Provenance: each value below was estimated by a machine-learned model emulating the named method, and none was calculated or measured. Some random noise has been added.

The surrogate hybrid DFT (HSE06) functional places the E_bind (neutral defects, positive means attraction) for a Mn–C defect pair (Mn_Si–C_i) in zinc-blende SiGe (#216, ordered alloy phase) at about 2.0 eV.
Property: relaxed work of separation (cost per unit area of detaching the film, with the impurity on the more favourable face); system: an interface holding 7.3e14 atoms/cm² of S between Ir(001) and Nb2C(01-11) (remark: this method has passed no lab check, and failed one on pairs that react); surrogate r2SCAN+rVV10 value: about 1.91 J/m².
For the E_bind (neutral pair from neutral constituents, positive if bound) for the H-Cd pair (H_{Si}–Cd_{Ge}) in zinc blende SiGe (long-range-ordered alloy), the surrogate hybrid DFT (HSE06) value is 1.84 eV.
The entry for the Sr–Br complex (Sr_Si–Br_Ge) in zincblende SiGe (F-43m, No. 216, ordered alloy phase) records the surrogate hybrid DFT (HSE06) binding energy of the complex (positive if bound) for neutral pair from neutral constituents as 3.1 eV.
The short answer is that the surrogate DFT (r2SCAN) segregation energy (minimum dopant energy over interface sites minus its energy within the semiconductor) for the Sc3Si5 (AlB2 type with ordered vacancies)/SiGe(001) heterointerface hosting a substitutional C atom (remark: an idealized interface) is -1.1 eV.
The surrogate hybrid DFT (HSE06) prediction for the association energy (neutral pair from neutral constituents, positive if bound) of the carbon-nickel pair (C_{Ge}–Ni_{Si}) in zinc-blende SiGe (No. 216, ordered alloy structure) is 0.4 eV.
When an extra Fe atom between lattice sites at the Pt/Si(111) interface (remark: an idealized interface) is treated with surrogate DFT (r2SCAN), the segregation energy (final minus initial energy as the dopant leaves the semiconductor interior for the best interface site) is -2.00 eV.
The surrogate hybrid DFT (HSE06) prediction for the binding energy (positive if they attract) (between neutral defects) of H on O's site next to Te on O's site in β-Ga2O3 (C2/m) is -0.39 eV.
In the surrogate DFT (r2SCAN) description of an overlayer of W(110) on YAlO3(010) with N at 2.7 atoms per nm² at the buried interface (remark: not checked against measurements), the relaxed interfacial work of separation is 2.07 J/m².
We consider an overlayer of Cr(110) on ZrN(110) with 3.4 atoms of Cl per square nanometre at the buried interface (remark: this method has passed no lab check, and failed one on pairs that react), for which the surrogate r2SCAN+rVV10 relaxed work of adhesion is 1.1 J/m².
Surrogate DFT (r2SCAN) relaxed work of adhesion for the Ag(111)/LaOBr(001) boundary decorated with B at an areal density of 5.8 nm^-2 (remark: not checked against measurements): 0.3 J/m².
Note that the surrogate hybrid DFT (HSE06) binding energy (positive if they attract) (between neutral defects) for the Cr_Ge-Crᵢ associate in zinc blende SiGe (an ordered alloy) is 2.52 eV.
The interfacial dopant segregation energy for B on a host lattice site at the boundary between Si(111) and a film of Er (hcp) (remark: an idealized interface), according to surrogate DFT (r2SCAN), is -1.33 eV.
The entry for Br on Si's site next to Zr on Si's site in diamond cubic Si (Fd-3m) records the surrogate hybrid DFT (HSE06) complex binding energy (neutral defects, positive = bound) as 2.4 eV.
Surrogate hybrid DFT (HSE06) puts the pairing energy for neutral defects (energy cost of separating the pair) for interstitial Mn next to interstitial O in rutile GeO2 (P42/mnm) at about 2.6 eV.
For the complex formed by a Mn-on-Ga substitution and a Mn-on-Zn substitution in InGaZnO4 (P2/m, no. 10, an ordered alloy), surrogate hybrid DFT (HSE06) gives the E_bind for neutral defects (energy released on pairing) as 0.78 eV.
The surrogate DFT (r2SCAN) solute segregation energy (energy with the dopant at its preferred interface site less that with it in the semiconductor) for Ru at an interstitial site at the interface of Al2Ti2O7 on Si(001) (remark: an idealized interface; a learned potential made the glass) is -0.2 eV.
Surrogate r2SCAN+rVV10 predicts the relaxed separation work (lower of the values for leaving the impurity on the film or on the substrate) for the Ni(111)/VN(110) interface with F at 0.58 monolayer coverage (remark: this method has passed no lab check, and failed one on pairs that react) to be 0.36 J/m².
